| formula | space group | functional | remark | result |
|---|---|---|---|---|
| In0.25Al0.375Ga0.375P/In0.5Al0.5As on GaAs0.375P0.625(001) | - | ML-HSE06+SOC | this method failed a lab check | hole barrier from the first layer into the second -0.68 eV |
| Sr3BiAs | Pnma | ML-r2SCAN and r2SCAN+rVV10 | - | static dielectric constant 17.0 |